| crystal | symmetry | system | theory | remark | result |
|---|---|---|---|---|---|
| a-Sn–P–Hf–O (24.8 at.% Sn, 4.2 at.% P, 3.6 at.% Hf and 67.4 at.% O) | - | - | ML-r²SCAN+rVV10 | a learned potential made the glass | formation energy -2.0 eV/atom |
| CaMn$_{3}$V$_{2}$Se$_{8}$ | R3m | - | ML-r²SCAN+D4 | - | formation energy -1.0 eV/atom |
| Li$_{2}$TeCl$_{6}$ | P321 | - | ML-r²SCAN+rVV10 | - | hole mass 3 m_e |
| Rb$_{2}$CuVTe$_{4}$ | Fddd | - | ML-DFT (r2SCAN) | - | electronic permittivity by r2SCAN 7.3 |
| NiPdCu4 | P4/mmm | (103) surface | ML-RPBE | - | adsorption energy of O by RPBE 0.6 eV |
| Ba$_{3}$Ho$_{4}$O$_{9}$ | R32 | - | ML-hybrid DFT (HSE06) | - | electronic permittivity 3.7 |
| Ca2CoRh2 | Immm | (012) surface | ML-DFT (r2SCAN) | - | surface energy 1.2 J/m2 |
| Sc4ZrRh | C2/m | - | ML-DFT (r2SCAN) | - | shear modulus 38 GPa |
| Ni$_{2}$SOF$_{6}$ | Cm | - | ML-r²SCAN+U+rVV10 and HSE06 | - | static dielectric constant 4.8 |
| AgZn2GaS4 | I-42m | Ni on Ga's site | ML-hybrid DFT (HSE06) | further charges may be stable | transition level above valence band (0/-1) 0.7 eV |
| Li2Ba2CeSe5 | C2/m, #12 | (310) surface | ML-r²SCAN+rVV10 | - | ionization potential 4.9 eV |
| (10$\bar{1}$)-oriented Bi$_{3}$RuNb$_{12}$O$_{36}$ surface | Pm | - | ML-DFT (r2SCAN) | - | ionization potential 5.6 eV |
| MgF$_{2}$(110)/rhombohedral InSe(0001) interface | - | - | ML-r²SCAN+rVV10 | this method failed a lab check | work of separation 0.2 J/m² |
| BeAl$_{2}$O$_{4}$(101)/Sc(0001) interface | - | - | ML-r²SCAN+rVV10 | this method failed a lab check | work of separation 2.3 J/m² |
| (111)-oriented ZrO$_{2}$ surface | Fm$\bar{3}$m | - | ML-DFT (r2SCAN) | - | surface energy 1.1 J/m2 |
| amorphous SiO2/HfO2 with an oxide layer of 75% Ti and 25% Th | - | - | ML-DFT (r2SCAN) | a learned potential made the glass; this method failed a lab check; the HfO2 is largely crystalline | threshold shift -0.14 V |
| monolayer GaTe on TiN(110) | - | - | ML-r²SCAN+rVV10 with HSE06 band edges | this method failed a lab check | electron barrier 0.4 eV |
| (110)-oriented CuAlS$_{2}$ surface | I$\bar{4}$2d | - | ML-DFT (r2SCAN) | - | ionization potential 5.7 eV |
| V3Rh on Cd2SeTe(110) | - | - | ML-r²SCAN with HSE06 band edges | this method failed a lab check | electron barrier -0.3 eV |
| (10$\bar{1}$1)-oriented LuCu$_{4}$P surface | P6$_{3}$mc | - | ML-DFT (r2SCAN) | - | surface energy 1.5 J/m2 |
| Na$_{2}$Mg$_{6}$U$_{3}$Tl$_{4}$S$_{18}$ | C2/c | - | ML-r²SCAN+rVV10 | - | estimated band gap 0.7 eV |
| NaTaO$_{3}$(010)/Bi(0001) interface | - | - | ML-r²SCAN+rVV10 with HSE06 band edges | - | electron barrier 1.1 eV |
| a-Si–La–Ta–O (23.4 at.% Si, 7.1 at.% La, 3.4 at.% Ta and 66 at.% O) | - | - | ML-DFT (r2SCAN) | a learned potential made the glass | formation energy -3.1 eV/atom |
| Na$_{2}$HfSn$_{2}$O$_{7}$ | P$\bar{1}$ | vacancy on the sodium sublattice (VNa) | ML-r²SCAN with HSE06 band edges | further charges may be stable | transition level above valence band (0/-1) 1.2 eV |
| KTlAl$_{2}$Se$_{4}$ | R$\bar{3}$m | - | ML-r²SCAN+rVV10 | - | bulk modulus 35 GPa |
| Ca$_{5}$La$_{8}$Al$_{2}$In$_{5}$ | P2/m | - | ML-DFT (r2SCAN) | - | bulk modulus 37 GPa |
| ScRu/BeTe(001) contact | - | - | ML-DFT (r2SCAN) | - | interface energy -0.2 J/m² |
| Mg$_{6}$Bi$_{2}$PN | Pbcn | - | ML-DFT (r2SCAN) | - | formation energy -0.6 eV/atom |
| (20$\bar{1}$)-oriented SiSb surface | C2/m | - | ML-r²SCAN+rVV10 | - | surface energy 0.2 J/m2 |
| Mn$_{2}$Ti$_{3}$O$_{8}$ | P6$_{3}$mc | interstitial hydrogen atom (H$_{i}$) | ML-hybrid DFT (HSE06) | further charges may be stable | transition level above valence band (+1/0) 2.6 eV |
| LiCaInO3 | Imm2 | - | ML-hybrid DFT (HSE06) | - | estimated band gap 4.1 eV |
| ThNi$_{2}$(10$\bar{1}$1)/SrGd$_{2}$O$_{4}$(001) | - | - | ML-r²SCAN+rVV10 with HSE06 band edges | this method failed a lab check; 4f levels left out | electron barrier 1.1 eV |